Rough figures, taken from calculations and perturbed at random

Crystal, Symmetry, System, Functional, Binding energy of the 0 complex [eV]
4H-SiC, P63mc, N-on-C substitution and substitutional B on the Si site side by side, approximate HSE06, 0.99